Surrogate-model predictions

Crystal, Space group, System, Method, Result
baddeleyite (ZrO2), -, Ni_{Zr}-N_{O}, ML-predicted HSE06 hybrid DFT, binding energy E_b for (N_{O}-Ni_{Zr})^{0} formed from N_{O}^{2+} + Ni_{Zr}^{2-} (positive = bound) 2.05 eV
alpha-Al2O3, -, Zr_{Al}-S_{O}, ML-HSE06 hybrid DFT, binding energy E_b for (S_{O}-Zr_{Al})^{-} formed from S_{O}^{0} + Zr_{Al}^{-} (positive = bound) 0.59 eV
Ge, -, K_{i}-P_{Ge}, ML-HSE06 hybrid DFT, binding energy E_b for E_F at midgap (positive = bound) -0.29 eV
4H-SiC, P63mc, Ni_{i}-Ga_{C}, ML-HSE06 hybrid DFT, binding energy E_b for (Ga_{C}-Ni_{i})^{0} formed from Ga_{C}^{0} + Ni_{i}^{0} (positive = bound) 1.13 eV
h-BN, P63/mmc, Sr_{B}-Cd_{B}, ML-HSE06 hybrid DFT, binding energy E_b for E_F at the VBM (positive = bound) 1.41 eV
ferroelectric orthorhombic HfO2, -, W_{Hf}-Mg_{Hf}, ML-estimated HSE06 hybrid DFT, binding energy E_b for (Mg_{Hf}-W_{Hf})^{2+} formed from Mg_{Hf}^{0} + W_{Hf}^{2+} (positive = bound) 0.52 eV
GaN, -, Sb_{Ga}-Hf_{Ga}, ML-predicted HSE06 hybrid DFT, binding energy E_b for (Hf_{Ga}-Sb_{Ga})^{+} formed from Hf_{Ga}^{+} + Sb_{Ga}^{2+} + 2 e⁻ (positive = bound) -0.25 eV
AlN, -, Se_{N}-S_{N}, ML-HSE06 hybrid DFT, binding energy E_b for (S_{N}-Se_{N})^{2+} formed from S_{N}^{+} + Se_{N}^{+} (positive = bound) -0.5 eV
2H-MoS2, P63/mmc, Hf on Mo's site next to Ti on Mo's site, surrogate HSE06 hybrid DFT, binding energy E_b for (Hf_{Mo}-Ti_{Mo})^{-} formed from Hf_{Mo}^{-} + Ti_{Mo}^{0} (positive = bound) 0.29 eV
Si, -, Ni_{i}-Co_{i}, surrogate HSE06 hybrid DFT, binding energy E_b for (Co_{i}-Ni_{i})^{0} formed from Co_{i}^{0} + Ni_{i}^{0} (positive = bound) 0.18 eV
monoclinic Ga2O3, -, Li_{i}-Zr_{Ga}, surrogate HSE06 hybrid DFT, binding energy E_b for (Zr_{Ga}-Li_{i})^{2+} formed from Zr_{Ga}^{+} + Li_{i}^{+} (positive = bound) -0.39 eV
monoclinic ZnGaInO4, P2/m, "V_{In}-P_{Ga}, an ordered alloy", ML-estimated HSE06 hybrid DFT, binding energy E_b for neutral pair from neutral constituents (positive = bound) 4.71 eV
zircon-type HfSiO4, -, Y_{Hf}-As_{Hf}, ML-predicted HSE06 hybrid DFT, binding energy E_b for (As_{Hf}-Y_{Hf})^{0} formed from As_{Hf}^{+} + Y_{Hf}^{-} (positive = bound) 0.46 eV
MgO, -, V_{Mg}-I_{O}, ML-estimated HSE06 hybrid DFT, binding energy E_b for (I_{O}-V_{Mg})^{-} formed from I_{O}^{+} + V_{Mg}^{2-} (positive = bound) 2.69 eV
wurtzite ZnO, P63mc, interstitial Cl next to interstitial Li, surrogate HSE06 hybrid DFT, binding energy E_b for E_F at the VBM (positive = bound) -0.23 eV
alpha-quartz SiO2, -, Zn_{Si}-C_{Si}, surrogate HSE06 hybrid DFT, binding energy E_b for (C_{Si}-Zn_{Si})^{0} formed from C_{Si}^{0} + Zn_{Si}^{0} (positive = bound) 1.32 eV